Estimates for ideal, clean interfaces

{"formula": "P6/mmm LaZn5(0001) on Pm-3m MgAg(110)", "xc": "surrogate r2SCAN+rVV10", "ideal work of separation (W_sep) [J/m2]": 2.25}
{"formula": "YbHg (100)/BaF2 (110) interface", "xc": "surrogate r2SCAN+rVV10", "remark": "this method failed a lab check: work of separation", "ideal work of separation (W_sep) [J/m2]": 0.84}